* Sr2Mg7Al3Ni8Au6 (C2/m): ML-DFT (r2SCAN) plasma frequency ω_p 3.85 eV
* NbPt2/α-Ga2O3(0001) Schottky contact: ML-r2SCAN with HSE06 band edges (remark: this method failed a lab check) electron barrier height 0.78 eV
* NaV2N3 (P-3m1), (0001) facet: ML-DFT (r2SCAN) specific surface energy 1.02 J m-2
* Sr3Ga3TaSi2O14 (P1): ML-hybrid DFT (HSE06) electronic dielectric constant 3.07
* ReF3 (P63/mmc): ML-r2SCAN and HSE06 static dielectric constant κ 5.53
* P-3m1 BaMg2P2(10-11) on a Fm-3m Ba2MgWO6(100) substrate: ML-r2SCAN+rVV10 (remark: this method failed a lab check) work of separation per unit area 1.54 J m-2
* Ir6Sn5 (C2/m): ML-DFT (r2SCAN) plasma frequency ω_p 3.24 eV
* KPbBiCl6 (P-1): ML-r2SCAN+rVV10 predicted band gap E_g 3.87 eV
* ordered ZnSiSb0.5As1.5 (C2): ML-r2SCAN+rVV10 (remark: without LO-TO splitting) maximum zone-center phonon frequency (no LO-TO splitting) 401 cm-1
* Nb3Pt/AlGaN2(000-1) Schottky contact: ML-DFT (r2SCAN) interfacial energy 0.78 J m-2
* Zr4B2S (C2/m), (40-1) facet: ML-DFT (r2SCAN) specific surface energy 1.79 J m-2
* Mg3TeAs4 (P-43m), I_Te: ML-r2SCAN+rVV10 with HSE06 band edges (remark: further charges may be stable) (+/0) donor level above the valence band 1.58 eV